Estimates, from a fitted model

For each compound: ML-estimated band gap [electron volts]; ML-estimated Young modulus [GPa]; ML-estimated maximum zone-centre phonon frequency [wavenumbers]; ML-estimated enthalpy of formation ΔH_f [eV per atom]; ML-estimated low-frequency dielectric constant
Na₂Ga₂GeSe₆ (Cc) 2.56 31.4 322 -0.8 9.3
Cs₂AgBiBr₁.₇I₄.₃ 2.00 21.1 160 -1.0 12.7
Na3YCr2RuO8 1.44 152 687 -2.3 13.0
Ga₁.₉₇Si₀.₀₃O₃ (C2/m) 4.94 218 800 -2.3 10.9
MgAl₁.₉₆In₀.₀₄S₄ 4.10 91 492 -1.5 9.9
Hf₂Al₂O₇ 5.82 319 897 -3.6 19.4
Na8GeS6 3.03 36.5 369 -1.2 8.2
Hf₀.₁Ti₀.₉Se₂ 0.08 56 303 -1.2 67
TlICl₂ 2.20 15.5 255 -0.68 11.0
SbBr5 2.19 11.8 270 -0.47 6.0
Cd₃AsO₄Br 3.14 60 731 -1.3 10.6
SrIr₄Sn₂Ge₄ 0.34 166 289 -0.50 32.0
Mn(BrO₃)₂ 2.60 39.0 899 -0.43 7.3
HgIn₄As₄Te 0.19 60 227 -0.24 17.4
BaCuSe₀.₇₅S₀.₂₅F 2.92 73 298 -2.2 12.0
GaBiSO₆ 4.02 122 1083 -1.6 25.3
KLuGeSe₄ (P2₁) 2.22 32.9 284 -1.2 11.2
Ba₂Co(BO₃)₂ 3.50 97 1252 -2.8 9.9
Zn3Ag2Ge2Se8 1.67 56 282 -0.50 10.6
Ca₃Si₀.₉₆Ge₀.₀₄O 0.84 106 404 -1.6 27.9
Na₁.₂S₀.₈Eu 1.04 33.7 194 -1.3 9.9
Li₂Cu₃(SeO₃)₄ 2.85 51 879 -1.1 7.9
GdBP0.8Sb1.2O8 4.42 125 1209 -2.6 9.4
Rb₂Na₃Sb₃S₈ 2.17 26.3 354 -0.9 12.7